Within ML-r²SCAN+rVV10 with HSE06 band edges, InN(112̄0) on top of BaTe₃(001) is found to have a barrier height for holes going from InN to BaTe₃ of -0.52 eV.
ReMo₁₁Lu₈N₂₄ (space group Amm2) was studied in ML-r2SCAN meta-GGA, where its heat of formation equals -1.13 eV atom⁻¹.
Within ML-r²SCAN+rVV10 with HSE06 band edges, a CoSi₂(111) contact to 1L-MoSSe (Se side down) (remark: this method failed a lab check) is found to have an electron barrier height of 1.41 eV.
Mgᵢ in ZnBa₂O₃ (space group C2/c) was studied in an ML model of the study of a defect (r²SCAN, against HSE06's band edges) (remark: further charges may be stable), where its defect formation energy at mid-gap under the most favorable growth conditions equals 2.81 eV.
Within ML-r²SCAN+rVV10, amorphous Si40Sn36Zn24 oxide (remark: a learned potential made the glass) is found to have a ΔEf of -2.20 eV atom⁻¹.
Within ML-HSE06 + spin-orbit coupling, GaSb/GaP on GaSb(001) (remark: this method failed a lab check) is found to have a barrier height for holes going from GaSb to GaP of 0.40 eV.
Within ML-r²SCAN with HSE06 band edges, Sc_Al in AlScMgSe₄ (space group P4₁22) (remark: further charges may be stable) is found to have an acceptor ionization energy (0/−) of 2.12 eV.
The dilute limit of Sr doping in Mn (space group I4̄3m) was studied in ML-r2SCAN meta-GGA, where its solution enthalpy referenced to the pure solute element equals 2.50 eV.
Within ML-r²SCAN+rVV10, the Hf₃Si₂(110)/Ca₂Ta₂O₇(100) interface, coincidence cell 2 (remark: this method failed a lab check) is found to have a separation work of 2.33 J/m^2.
the Hg₂Cs (101) surface (space group Imma) was studied in an ML model of the study of adsorption in HSE06 (starting from r²SCAN's structures), where its energy of adsorption of CO from the Heyd–Scuseria–Ernzerhof (HSE06) functional equals -0.06 eV.
Within ML-r²SCAN and HSE06, Cu₂Ge₃O₈ (space group C2/m) is found to have a static dielectric constant ε0 of 10.6.
RhPd₂Ni₃ (space group P3̄) was studied in ML-r2SCAN meta-GGA, where its heat of formation equals 0.04 eV atom⁻¹.